* Ba₂O₄Sn (I4/mmm), Co_{Sn}, optimal growth conditions for forming the defect: ML-r²SCAN with HSE06 band edges (remark: further charges may be stable) formation energy with the Fermi level at midgap 0.36 eV
* amorphous Zr₁₅.₉Ta₈.₉Si₇O₆₈.₂: ML-r²SCAN+rVV10 (remark: a learned potential made the glass) E-modulus 102 GPa